Machine-learning estimates, not calculations

ML-predicted HSE06 gives a single Fe interstitial paired with Ti on the Hf sublattice at nearest-neighbour distance in polar orthorhombic HfO2 a binding energy of the complex formed via Ti_Hf(-2) + Fe_i(0) → Ti_Hf–Fe_i(-2) of 0.54 eV.